Approximate values from a learned model for real and hypothetical materials (not calculations):

Formula  Space group  System  Method  Remark  Result
La₂MgTiO₆  P2₁/c  chlorine substitutional on oxygen, under the most favorable growth conditions for the defect  ML-r²SCAN with HSE06 band edges  further charges may be stable  ΔHf (EF = E_VBM + Eg/2) 0.94 eV
Sc4Mg2YTaAs8  Cmmm  -  ML-r2SCAN  -  incompressibility 88 GPa
RhP₂  P6₂22  V_P migration, path: the easiest  ML-r²SCAN on a learned potential's paths  -  diffusion barrier 1.09 eV
GeSiPS glass (atomic ratio Ge:Si:P:S = 68:8:11:13)  -  -  ML-r2SCAN  a learned potential made the glass  εs 21.2
Fm-3m LuS(100) on C2/c Y2MoO6(100)  -  -  ML-r²SCAN+rVV10 with HSE06 band edges  this method failed a lab check  electron Schottky barrier 0.39 eV
K₂TlIn₃Te₉O₂₄  P1̄  -  ML-r2SCAN  -  static εr 18.3
Fr2KTaTe4  I-42m  (103) surface  ML-r²SCAN+rVV10  -  E_vac − E_VBM 4.16 eV
GaRh₄  I4/m  V_Rh migration, path: the easiest  ML-r²SCAN on a learned potential's paths  -  diffusion barrier 1.62 eV